A fitted model's guesses for known or invented materials (not calculations).

ML-r2SCAN with HSE06 band edges run on CdZnTe2(110)/ZrIr3 interface (remark: this method failed a lab check) finished: n-SBH = 0.51 eV
ML-HSE06 with spin–orbit coupling run on interface of HgxMg1−xTe (x = 0.5) with CdxMg1−xS (x = 0.5), pseudomorphic on InP(110) (remark: this method failed a lab check) finished: band offset VBM(first layer) − VBM(second layer) = 2.03 eV
ML-r2SCAN+rVV10 run on trigonal Eu1 Sb2 Zn2 [P-3m1, #164] finished: rigidity modulus = 21.8 GPa
ML-DFT-HSE06 run on orthorhombic Ca3 O6 Rh1 [Cmc21, #36] finished: predicted energy band gap = 1.34 eV